Calculated results with some random noise added

{"compound": "alpha-quartz GeO2", "space_group": "P3121", "system": "substitutional Al on the Ge site with Hf substituting for Ge as its nearest neighbour", "method": "approximate HSE06", "complex binding energy, Al_Ge(-1) + Hf_Ge(0) → Al_Ge–Hf_Ge(-1) [eV]": -0.22}
{"compound": "cubic diamond (C)", "system": "Be_C-S_C complex", "method": "approximate HSE06", "binding energy (positive if they attract) (Fermi level at mid-gap) [eV]": 6.25}
{"compound": "ZB InP", "system": "O in place of one P atom beside N substituting for P", "method": "approximate HSE06", "defect-pair binding energy for N_P(0) + O_P(0) → N_P–O_P(0) [eV]": -0.41}
{"compound": "corundum (Al2O3)", "system": "C on Al's site next to C on O's site", "method": "approximate HSE06", "remark": "a level of C_Al–C_O may be missing", "ε(-1/-3) above the valence band maximum [eV]": 5.75}
{"compound": "monoclinic HfO2", "system": "H_i-O_i pair", "method": "approximate HSE06", "(+1/-1) level measured from the valence band maximum [eV]": 2.06}
{"compound": "Hf0.5Zr0.5O2 in hafnia's polar orthorhombic form, with Hf and Zr in alternate (001) planes", "system": "substitutional La on the Zr site paired with Al substituting for Zr at nearest-neighbour distance", "method": "approximate HSE06", "remark": "the host may rearrange around Al_Zr–La_Zr(0)", "complex binding energy, Al_Zr(0) + La_Zr(0) → Al_Zr–La_Zr(0) [eV]": 1.93}
{"compound": "hexagonal La2O3", "space_group": "P-3m1", "system": "nearest-neighbour pair of one N atom in place of a host O atom and Ge on the La sublattice", "method": "approximate HSE06", "remark": "the host may rearrange around Ge_La–N_O(-2)", "energy lowering upon pairing, Ge_La(-1) + N_O(-1) → Ge_La–N_O(-2) [eV]": 0.64}
{"compound": "molybdenite (MoS2)", "space_group": "P63/mmc", "system": "O_S substitutional defect as a nearest neighbour of a single Ti atom replacing Mo", "method": "approximate HSE06", "binding energy (positive if they attract) (Fermi level at mid-gap) [eV]": 0.31}
{"compound": "wurtzite GaN", "space_group": "P63mc", "system": "Li at a Ga site paired with Zn in place of one Ga atom", "method": "approximate HSE06", "binding energy (attraction positive) for Li_Ga(0) + Zn_Ga(-1) → Li_Ga–Zn_Ga(-1) [eV]": 0.36}
{"compound": "Cu2O", "system": "N(i), q = +1, cuprite, unpaired electrons: 2", "method": "approximate r2SCAN", "migration barrier (in all three dimensions) [eV]": 1.6}
{"compound": "4H-SiC", "space_group": "P6₃mc, no. 186", "system": "interstitial vanadium diffusion, charge state +2, unpaired electrons: 3", "method": "approximate r²SCAN", "migration energy in the (0 0 1) plane [eV]": 3.95}
{"compound": "Si", "system": "Na on interstitial sites carrying total charge +1, diamond-cubic", "method": "approximate r2SCAN", "migration enthalpy (in all three dimensions) [eV]": 1.12}
{"compound": "SiGe, ordered as zinc blende (the real alloy is random)", "system": "As on the Si sublattice adjacent to a single Si vacancy", "method": "approximate HSE06", "remark": "As_Si–v_Si(0) can rearrange into a lower defect", "binding energy for As_Si(+1) + v_Si(-1) → As_Si–v_Si(0) [eV]": 0.19}
{"compound": "tetragonal SrTiO3", "system": "B(i) in charge state +3", "method": "approximate r2SCAN", "kinetic barrier to long-range diffusion (in all three dimensions) [eV]": 1.49}
{"compound": "ZnTe", "system": "Sn atom at an interstitial site carrying total charge 0, zinc-blende", "method": "approximate r2SCAN", "migration barrier (in all three dimensions) [eV]": 0.58}
{"compound": "rutile SnO2", "system": "N substituting for O adjacent to a single Zn atom replacing Sn", "method": "approximate HSE06", "remark": "N_O–Zn_Sn(+5) may not be converged; N_O(+5) can rearrange into a lower defect; N_O(+5) may not be converged; the host may rearrange around N_O(+5); the host may rearrange around Zn_Sn(+2)", "binding energy evaluated at the valence band's top [eV]": 4.38}
{"compound": "monoclinic ZrO2", "system": "Hf occupying one Zr site paired with the Ge-on-Zr substitution at nearest-neighbour distance", "method": "approximate HSE06", "ε(+1/0) above the valence band maximum [eV]": 0.16}
{"compound": "rock-salt MgO", "system": "Ti_Mg-H_i complex", "method": "approximate HSE06", "energy lowering upon pairing, Ti_Mg(0) + H_i(+1) → Ti_Mg–H_i(+1) [eV]": 1}
{"compound": "2H-WSe2", "system": "Ti in place of one W atom", "method": "approximate HSE06", "location of ε(-1/-2) above the valence band edge [eV]": 0.49}
{"compound": "bcc Nb", "system": "Si_Nb with a neighbouring V_Nb", "method": "approximate r2SCAN", "kinetic barrier to long-range diffusion (in all three dimensions) [eV]": 0.97}
{"compound": "zincite (ZnO)", "system": "Na on the Zn site beside Cu substituting for Zn", "method": "approximate HSE06", "remark": "a level of Na_Zn may be missing", "charge-neutral pair binding energy [eV]": 0.98}
{"compound": "HfSiO4", "space_group": "I41/amd", "system": "nearest-neighbour pair of substitutional P on the Si site and Y substituting for Hf", "method": "approximate HSE06", "remark": "some electrons of P_Si–Y_Hf(-4) may be the host's own; P_Si–Y_Hf(-4) may not be converged; some electrons of P_Si(-3) may be the host's own", "energy lowering upon pairing, P_Si(-3) + Y_Hf(-1) → P_Si–Y_Hf(-4) [eV]": -0.73}
{"compound": "α-quartz SiO2", "space_group": "P3221", "system": "carbon at an oxygen site paired with a fluorine atom at an interstitial site", "method": "approximate HSE06", "remark": "C_O–F_i(-3) can rearrange into a lower defect; C_O–F_i(-3) may not be converged; C_O–F_i can rearrange into a lower defect", "position of the -1/-3 level above the VBM [eV]": 6.26}
{"compound": "zinc-blende GaAs", "space_group": "F-43m", "system": "nearest-neighbor pair of Mg in place of one Ga atom and substitutional Mg on the Ga sublattice", "method": "approximate HSE06", "binding energy (positive if they attract) (between neutral defects) [eV]": -1.15}